# Predictions of a model fitted to DFT for materials that may not exist

1. PrMgB₄ (I4/mmm): ML-DFT (r2SCAN) optical dielectric constant (real part, 633 nm) 2
2. TiTaWRh (F-43m): ML-DFT (r2SCAN) second-order elastic constant C11 428 GPa
3. BaAu2Al3 (Cmcm): ML-DFT (r2SCAN) minimum principal-axis bare plasma energy ħω_p,min 2.4 eV
4. rhombohedral Sb (0001) deposited on orthorhombic Ag₃PS₄ (010): ML-r2SCAN+rVV10 with HSE06 band edges (remark: this method failed a lab check) EF − Ev at the interface 1.3 eV
5. W₃GeSi₅ (P-4m2): ML-DFT (r2SCAN) imaginary part of the dielectric function at 633 nm 12
6. Na₂OsBr₄F₂ (C2/m): ML-r2SCAN+rVV10 valence-band separation Ev1 − Ev2 within the VBM spin channel 0.42 eV
7. CaPdAl4 (Cmcm): ML-DFT (r2SCAN) lowest plasmon energy ħω_pl 15 eV
8. CuGeF₆ (R-3): ML-hybrid DFT (HSE06) estimated Eg (direct) 4.6 eV
9. Ti₄GeHfP₂ (P-6m2): ML-DFT (r2SCAN) second-order elastic constant C13 102 GPa
10. BaBi₂CuO₂(PO₄)₂ (P2₁/c): ML-r2SCAN+U shifted to the HSE06 gap birefringence Δn at 589 nm 0.07
11. Ba₄Y₃TmCu₄S₁₂ (P-31c), at T = 300 K: ML-r2SCAN+rVV10 heat-capacity-weighted mean anharmonic linewidth relative to frequency (%) 3.4
12. PbO2 (Pbcn), interstitial O, in the growth that favours it most: ML-r2SCAN with HSE06 band edges (remark: further charges may be stable) defect formation energy of the -1 charge state for EF at the valence band edge 4.8 eV